Surrogate-model predictions

compound  method  interfacial work of separation [J m-2]
orthorhombic YCuS<sub>2</sub>(101) grown on tetragonal SnO(001)  estimated r2SCAN+rVV10  0.5
tetragonal ThOTe(001) grown on hexagonal BN(0001)  estimated r2SCAN+rVV10  0.3